Approximate values from a learned model for materials that may not exist.

We ran ML-r2SCAN on orthorhombic Ti₇MoN₈ [Amm2] and found that its ε2^inter(0.5 eV) is 92.
We ran ML-r2SCAN on tetragonal Ta₂MoGa [P4/mmm] and found that its ε2^inter(0.5 eV) is 30.9.
When monoclinic Sc₆GeSb₂Te₃ [C2/m] is calculated with ML-r2SCAN, the ε2^inter(0.5 eV) is 2.83.
When tetragonal Ti₆NbAl₇Co [I4] is calculated with ML-r2SCAN, the ε2^inter(0.5 eV) is 69.
When Nd2Ni7P4 [Pmn21] is calculated with ML-r2SCAN, the ε2^inter(0.5 eV) is 72.
We ran ML-r2SCAN on Sc6Ag5Al [Cmmm] and found that its ε2^inter(0.5 eV) is 69.
We ran ML-r2SCAN on rhombohedral Cu₁₂Ag₅Bi₅Pt₈ [R3] and found that its ε2^inter(0.5 eV) is 106.
We ran ML-r2SCAN on orthorhombic Y₂NiRu [Amm2] and found that its ε2^inter(0.5 eV) is 61.
We ran ML-r2SCAN on tetragonal TiNbZn₂ [P4/mmm] and found that its ε2^inter(0.5 eV) is 48.
When rhombohedral Nb₅MoB₁₂ [R3̄m] is calculated with ML-r2SCAN, the ε2^inter(0.5 eV) is 101.
When monoclinic Sr₄Hg₂O [C2/m] is calculated with ML-r2SCAN, the ε2^inter(0.5 eV) is 38.5.
When orthorhombic V₂Ru₅As [Pbam] is calculated with ML-r2SCAN, the ε2^inter(0.5 eV) is 45.0.
We ran ML-r2SCAN on rhombohedral MnRh₂GaAl₃ [R3m] and found that its ε2^inter(0.5 eV) is 48.
When rhombohedral Sc₂Ni₆B [R3̄m] is calculated with ML-r2SCAN, the ε2^inter(0.5 eV) is 38.9.
When trigonal Hf₂Rh₃Zn [P3̄m1] is calculated with ML-r2SCAN, the ε2^inter(0.5 eV) is 57.
When YMn2V15Co4Ge6C12 [R-3m] is calculated with ML-r2SCAN, the ε2^inter(0.5 eV) is 68.